Estimated by a model fitted to DFT

Crystal & Space group & Case & Functional & Remark & Donor level (+/0) above E$_v$ [eV] \\
\hline
monoclinic HfO2 & P21/c & interstitial Mn next to interstitial Na & estimated hybrid DFT (HSE06) & shallow levels aren't counted & 4.09 \\
wurtzite GaN & P63mc & Sc on Ga's site next to Ti on Ga's site & ML-predicted hybrid DFT (HSE06) & shallow levels aren't counted & 2.85 \\